ML-r2SCAN predicts that LiLa5Os2O13 (Cc) has a B_0 of 125 GPa.
ML-r2SCAN+rVV10 gives Ra2GaSbSe5 (Pnma) a B_0 of 30.0 GPa.
ML-r2SCAN predicts that V2C (R-3m) has a B_0 of 226 GPa.
ML-r2SCAN predicts that TmZr3Nb24Fe8 (C2/m) has a B_0 of 150 GPa.